ML estimates for known or invented materials (not simulated directly)

[ML-r2SCAN+rVV10 with HSE06 band edges] CuIn2Ge2N5 in Pbcn, Ca on Cu's site (remark: further charges may be stable): transition level above valence band (+1/0) = 1.30 eV
[ML-r2SCAN] RuLiF₆ in R3̄, at 300 K: isotopically pure lattice thermal conductivity = 1.92 W/(m K)
[ML-r2SCAN] WYB in P3̄m1: plasma frequency = 3.08 eV
[ML-r2SCAN] Au₇Pd₇Zn₈Ti₇Ca₄ in Cmme: bulk modulus = 109 GPa
[ML-r2SCAN] Zr3ZnS in Cmcm, (131) surface: work function = 3.66 eV
[ML-r2SCAN, from the Fermi surface] Cu₂Sc in Imma: mean plasma frequency = 4.63 eV
[ML-r2SCAN] (Nb,Sm)O_x-inserted amorphous SiO₂/HfO₂ (inserted cations: 50% Nb, 50% Sm) (remark: a learned potential made the glass; this method failed a lab check; the HfO2 is largely crystalline): threshold shift = -0.253 V
[ML-r2SCAN] Ni3Ge on BAs(001): interface energy = 1.06 J/m²